1. BaCrSe2O8 (R-3): ML-r²SCAN+U hole effective mass 9.8 m₀